Predictions of a model fitted to DFT for real and hypothetical materials.

When Zn0.6875Cd0.3125S0.75Se0.25/ZnSe0.9375Te0.0625 on ZnSe0.9375Te0.0625(001) is calculated with ML-HSE06 with spin–orbit coupling (remark: this method failed a lab check), the CBM of ZnSe$_{0.9375}$Te$_{0.0625}$ relative to Zn$_{0.6875}$Cd$_{0.3125}$S$_{0.75}$Se$_{0.25}$ is 0.24 eV. We ran ML-HSE06 with spin–orbit coupling on In0.125Al0.0625Ga0.8125Sb/In0.375Ga0.625As0.375Sb0.625 on Al0.5625Ga0.4375Sb(001) (remark: this method failed a lab check) and found that its CBM of In$_{0.375}$Ga$_{0.625}$As$_{0.375}$Sb$_{0.625}$ relative to In$_{0.125}$Al$_{0.0625}$Ga$_{0.8125}$Sb is -0.42 eV. When the AlAsP (P content 81.25%)/AlAsSb (Sb content 87.5%) interface, strained to InP (001) is calculated with ML-HSE06 with spin–orbit coupling (remark: this method failed a lab check), the CBM of AlAs$_{0.125}$Sb$_{0.875}$ relative to AlAs$_{0.1875}$P$_{0.8125}$ is 0.60 eV. When Al0.25Ga0.75As0.8125P0.1875/GaAs0.8125Sb0.1875 on GaAs(001) is calculated with ML-HSE06 with spin–orbit coupling (remark: this method failed a lab check), the CBM of GaAs$_{0.8125}$Sb$_{0.1875}$ relative to Al$_{0.25}$Ga$_{0.75}$As$_{0.8125}$P$_{0.1875}$ is -0.28 eV. When the AlGaP (Al content 12.5%)/InGaP (In content 62.5%) interface, strained to InP (001) is calculated with ML-HSE06 with spin–orbit coupling (remark: this method failed a lab check), the CBM of In$_{0.625}$Ga$_{0.375}$P relative to Al$_{0.125}$Ga$_{0.875}$P is 0.06 eV. When the GaSb/InAlSb (In content 87.5%) interface, strained to In$_{0.9375}$Ga$_{0.0625}$Sb (001) is calculated with ML-HSE06 with spin–orbit coupling (remark: this method failed a lab check), the CBM of In$_{0.875}$Al$_{0.125}$Sb relative to GaSb is 0.22 eV. When the AlGaAs (Al content 81.25%)/InP interface, strained to InP (001) is calculated with ML-HSE06 with spin–orbit coupling (remark: this method failed a lab check), the CBM of InP relative to Al$_{0.8125}$Ga$_{0.1875}$As is -0.39 eV. When the AlGaAs (Al content 62.5%)/MgSe interface, strained to InP (001) is calculated with ML-HSE06 with spin–orbit coupling (remark: this method failed a lab check), the CBM of MgSe relative to Al$_{0.625}$Ga$_{0.375}$As is 0.11 eV. We ran ML-HSE06 with spin–orbit coupling on InP/In0.75Al0.25As on GaAs(110) (remark: this method failed a lab check) and found that its CBM of In$_{0.75}$Al$_{0.25}$As relative to InP is -0.10 eV. When the AlGaN (Al content 50%)/InAlN (In content 25%) interface, strained to AlN (10$\bar{1}$0) is calculated with ML-HSE06 with spin–orbit coupling (remark: this method failed a lab check), the CBM of In$_{0.25}$Al$_{0.75}$N relative to Al$_{0.5}$Ga$_{0.5}$N is -0.61 eV. We ran ML-HSE06 with spin–orbit coupling on GaAs0.5625P0.4375/AlAs0.875P0.125 on GaAs(001) (remark: this method failed a lab check) and found that its CBM of AlAs$_{0.875}$P$_{0.125}$ relative to GaAs$_{0.5625}$P$_{0.4375}$ is -0.22 eV. We ran ML-HSE06 with spin–orbit coupling on the InGaAs (In content 43.75%)/CdSeTe (Te content 31.25%) interface, strained to In$_{0.875}$Al$_{0.125}$As (001) (remark: this method failed a lab check) and found that its CBM of CdSe$_{0.6875}$Te$_{0.3125}$ relative to In$_{0.4375}$Ga$_{0.5625}$As is 0.27 eV. When the InGaAs (In content 50%)/MgSeTe (Te content 25%) interface, strained to InP (001) is calculated with ML-HSE06 with spin–orbit coupling (remark: this method failed a lab check), the CBM of MgSe$_{0.75}$Te$_{0.25}$ relative to In$_{0.5}$Ga$_{0.5}$As is 1.06 eV. We ran ML-HSE06 with spin–orbit coupling on the AlAsP (P content 75%)/In$_{0.1875}$Al$_{0.25}$Ga$_{0.5625}$As interface, strained to Al$_{0.0625}$Ga$_{0.9375}$As$_{0.4375}$P$_{0.5625}$ (001) (remark: this method failed a lab check) and found that its CBM of In$_{0.1875}$Al$_{0.25}$Ga$_{0.5625}$As relative to AlAs$_{0.25}$P$_{0.75}$ is 0.38 eV. We ran ML-HSE06 with spin–orbit coupling on the InGaAs (In content 37.5%)/GaP interface, strained to AlP$_{0.625}$Sb$_{0.375}$ (001) (remark: this method failed a lab check) and found that its CBM of GaP relative to In$_{0.375}$Ga$_{0.625}$As is 0.34 eV. We ran ML-HSE06 with spin–orbit coupling on GaAs/In0.25Al0.75As0.9375P0.0625 on Al0.5Ga0.5P(001) (remark: this method failed a lab check) and found that its CBM of In$_{0.25}$Al$_{0.75}$As$_{0.9375}$P$_{0.0625}$ relative to GaAs is -0.40 eV. When the InAsP (P content 56.25%)/InAlSb (In content 25%) interface, strained to InP (001) is calculated with ML-HSE06 with spin–orbit coupling (remark: this method failed a lab check), the CBM of In$_{0.25}$Al$_{0.75}$Sb relative to InAs$_{0.4375}$P$_{0.5625}$ is 0.75 eV. We ran ML-HSE06 with spin–orbit coupling on the InAlAs (In content 12.5%)/InP interface, strained to GaAs (001) (remark: this method failed a lab check) and found that its CBM of InP relative to In$_{0.125}$Al$_{0.875}$As is -0.34 eV. When the AlGaSb (Al content 75%)/In$_{0.0625}$Al$_{0.9375}$As$_{0.0625}$Sb$_{0.9375}$ interface, strained to InAs (001) is calculated with ML-HSE06 with spin–orbit coupling (remark: this method failed a lab check), the CBM of In$_{0.0625}$Al$_{0.9375}$As$_{0.0625}$Sb$_{0.9375}$ relative to Al$_{0.75}$Ga$_{0.25}$Sb is -0.01 eV. We ran ML-HSE06 with spin–orbit coupling on the Hg$_{0.0625}$Zn$_{0.3125}$Mg$_{0.625}$S/GaAs interface, strained to InP (001) (remark: this method failed a lab check) and found that its CBM of GaAs relative to Hg$_{0.0625}$Zn$_{0.3125}$Mg$_{0.625}$S is -0.45 eV. We ran ML-HSE06 with spin–orbit coupling on In0.3125Al0.6875As/In0.9375Al0.0625As on GaAs(110) (remark: this method failed a lab check) and found that its CBM of In$_{0.9375}$Al$_{0.0625}$As relative to In$_{0.3125}$Al$_{0.6875}$As is -0.63 eV. When In0.5625Al0.125Ga0.3125P/In0.6875Ga0.3125As on GaP(110) is calculated with ML-HSE06 with spin–orbit coupling (remark: this method failed a lab check), the CBM of In$_{0.6875}$Ga$_{0.3125}$As relative to In$_{0.5625}$Al$_{0.125}$Ga$_{0.3125}$P is -0.51 eV. We ran ML-HSE06 with spin–orbit coupling on the InAs/In$_{0.1875}$Ga$_{0.8125}$As$_{0.125}$Sb$_{0.875}$ interface, strained to InP (001) (remark: this method failed a lab check) and found that its CBM of In$_{0.1875}$Ga$_{0.8125}$As$_{0.125}$Sb$_{0.875}$ relative to InAs is 0.84 eV. When the In$_{0.5}$Al$_{0.5}$As$_{0.375}$P$_{0.625}$/InAlAs (In content 6.25%) interface, strained to Ge$_{0.9}$Sn$_{0.1}$ (001) is calculated with ML-HSE06 with spin–orbit coupling (remark: this method failed a lab check), the CBM of In$_{0.0625}$Al$_{0.9375}$As relative to In$_{0.5}$Al$_{0.5}$As$_{0.375}$P$_{0.625}$ is -0.10 eV. When In0.75Ga0.25As0.8125Sb0.1875/Hg0.125Zn0.5625Cd0.1875Mg0.125Se on In0.75Al0.25As(001) is calculated with ML-HSE06 with spin–orbit coupling (remark: this method failed a lab check), the CBM of Hg$_{0.125}$Zn$_{0.5625}$Cd$_{0.1875}$Mg$_{0.125}$Se relative to In$_{0.75}$Ga$_{0.25}$As$_{0.8125}$Sb$_{0.1875}$ is 0.40 eV. We ran ML-HSE06 with spin–orbit coupling on MgS0.4375Se0.5625/In0.25Al0.75As on GaAs(001) (remark: this method failed a lab check) and found that its CBM of In$_{0.25}$Al$_{0.75}$As relative to MgS$_{0.4375}$Se$_{0.5625}$ is -0.09 eV. When the AlAsP (P content 93.75%)/AlAsP (P content 75%) interface, strained to GaP (110) is calculated with ML-HSE06 with spin–orbit coupling (remark: this method failed a lab check), the CBM of AlAs$_{0.25}$P$_{0.75}$ relative to AlAs$_{0.0625}$P$_{0.9375}$ is -0.01 eV. We ran ML-HSE06 with spin–orbit coupling on AlAs0.6875Sb0.3125/In0.6875Al0.3125As0.375P0.625 on InP(001) (remark: this method failed a lab check) and found that its CBM of In$_{0.6875}$Al$_{0.3125}$As$_{0.375}$P$_{0.625}$ relative to AlAs$_{0.6875}$Sb$_{0.3125}$ is -0.25 eV. When the In$_{0.0625}$Al$_{0.125}$Ga$_{0.8125}$As/AlGaSb (Al content 68.75%) interface, strained to Ge (110) is calculated with ML-HSE06 with spin–orbit coupling (remark: this method failed a lab check), the CBM of Al$_{0.6875}$Ga$_{0.3125}$Sb relative to In$_{0.0625}$Al$_{0.125}$Ga$_{0.8125}$As is -0.17 eV. When the GeSn (Sn content 6.25%)/SiGe (Ge content 21.875%) interface, strained to Si$_{0.75}$Ge$_{0.25}$ (001) is calculated with ML-HSE06 with spin–orbit coupling (remark: this method failed a lab check), the CBM of Si$_{0.78125}$Ge$_{0.21875}$ relative to Ge$_{0.9375}$Sn$_{0.0625}$ is -0.32 eV. When the In$_{0.8125}$Al$_{0.1875}$As$_{0.25}$P$_{0.75}$/GeSn (Sn content 6.25%) interface, strained to GaAs (001) is calculated with ML-HSE06 with spin–orbit coupling (remark: this method failed a lab check), the CBM of Ge$_{0.9375}$Sn$_{0.0625}$ relative to In$_{0.8125}$Al$_{0.1875}$As$_{0.25}$P$_{0.75}$ is -0.11 eV. When In0.25Al0.125Ga0.625As/In0.8125Ga0.1875As0.125P0.875 on InP(001) is calculated with ML-HSE06 with spin–orbit coupling (remark: this method failed a lab check), the CBM of In$_{0.8125}$Ga$_{0.1875}$As$_{0.125}$P$_{0.875}$ relative to In$_{0.25}$Al$_{0.125}$Ga$_{0.625}$As is 0.09 eV.